ML-r²SCAN gives largely disordered PtY on an a-Al$_2$O$_3$ substrate, with 4.5 O/nm² at the interface (remark: a learned potential made the glass) a work of adhesion W$_{ad}$ for rigid separation of 3.3 J/m2. ML-r²SCAN gives crystalline MgNb on an a-SiO$_2$ substrate (remark: a learned potential made the glass) a work of adhesion W$_{ad}$ for rigid separation of 1.8 J/m2. ML-r²SCAN gives crystalline Ag3Ni on amorphous HfSiO4 with 2 O/nm² between them (remark: a learned potential made the glass) a work of adhesion W$_{ad}$ for rigid separation of 1.2 J/m2. ML-r²SCAN predicts that crystalline NiW on an a-Al$_2$O$_3$ substrate (remark: a learned potential made the glass) has a work of adhesion W$_{ad}$ for rigid separation of 2.5 J/m2.